ML estimates for materials that may not exist (not first-principles results)

We ran ML-r²SCAN on Ba2Al10Ga5Cu2 in P-1 and found that its Drude plasma energy ħΩ_p is 4.21 eV. We ran ML-r2SCAN+rVV10 with HSE06 band edges on rhombohedral AlF3(01-12)/tetragonal BaSe3(001) and found that its valence band lineup (film measured from the substrate) is -5.82 eV. When Ba3URe2Te2O16 in P-1 is calculated with ML-r²SCAN, the hole mass is 13.4 m₀. When the (010) face of Au2 F8 Zn1 in No. 14 (from the bulk band edges) is calculated with ML-r²SCAN, the ionization potential (IP) is 9.59 eV. When Si24Se47S in P1 (at 300 K) is calculated with ML-r²SCAN, the lattice thermal conductivity without isotope scattering is 1.27 W/mK. We ran ML-r²SCAN on MgFe3Pd6Pt3Rh21 in P2/m and found that its Drude plasma energy ħΩ_p is 3.65 eV. We ran an ML model of the study of a defect (r2SCAN+rVV10, against HSE06's band edges) on sodium at an interstitial site in Ag2 Ga2 Se3 Te1 in No. 5 (remark: further charges may be stable) and found that its energy of formation of the defect with the Fermi energy at the gap centre, in the growth limit that favours it is 1.12 eV. When Al3Sc(111) on a MgWO4(−111) (wolframite structure) substrate is calculated with ML-r2SCAN+rVV10 (remark: this method failed a lab check), the ideal work of separation is 1.15 J/m2. We ran ML-r2SCAN+rVV10 with HSE06 band edges on the trigonal Ag2F(10-10)/L-Mg2NF(001) contact (remark: this method failed a lab check) and found that its Schottky barrier to the conduction band is 2.68 eV. When amorphous 61Al2O3-39Ga2O3 (mol%) is calculated with ML-r²SCAN (remark: a learned potential made the glass), the form. energy is -2.77 eV/atom. We ran ML-HSE on Sc8Sb12Te6As2Se11 in P4/nmm and found that its estimated energy gap is 0.00 eV. When the (100) face of C4 Co1 Hf2 Mg1 in No. 123 is calculated with ML-r²SCAN, the γ_surf is 1.82 J/m2. When Au4 Ca1 Cu2 in No. 139 is calculated with ML-r²SCAN, the enthalpy of formation is -0.33 eV/atom. When AlP(001) covered by YGa2 is calculated with ML-r²SCAN, the interface energy per unit area is 0.38 J/m2. When a-La0.93Zr0.07O0.784N0.501 is calculated with ML-r2SCAN+rVV10 (remark: a learned potential made the glass), the energy of formation from the elements is -2.72 eV/atom. We ran ML-r²SCAN on Zr4PtGe7 in Pmm2 and found that its enthalpy of formation is -0.68 eV/atom. We ran ML-r²SCAN on O5 Sn1 Ti2 in No. 2 (remark: without LO-TO splitting) and found that its highest-frequency Γ mode without LO–TO splitting is 790 cm-1. When the interface of Ga0.625In0.375As with Ga0.25In0.75As (substrate: InP(001)) is calculated with ML-HSE06 + SOC (remark: this method failed a lab check), the valence band lineup (first layer measured from the second layer) is -0.02 eV. When B15 Be1 Cr16 in No. 38 is calculated with ML-r2SCAN+rVV10, the incompressibility is 293 GPa. When the (01-12) face of O8 Pb1 Rb3 Tl3 in No. 166 (from the bulk band edges) is calculated with ML-r²SCAN, the ionization potential (IP) is 4.87 eV. When the (100) face of Ba1 In2 Mn2 Rh4 Se13 Sr1 in No. 36 is calculated with ML-r2SCAN+rVV10, the γ_surf is 0.79 J/m2. When a-In33Te25S42 is calculated with ML-r2SCAN with HSE06's shift (remark: a learned potential made the glass; this method failed a lab check), the estimated Tauc optical gap is 1.11 eV. When Cs2 F6 Na1 Nb1 in No. 225 is calculated with ML-r²SCAN, the electron band mass is 24.7 m₀. When Cu(001) on LiCl(001) (rock salt structure) is calculated with ML-r2SCAN+rVV10 with HSE06 band edges, the Schottky barrier to the conduction band is 3.75 eV.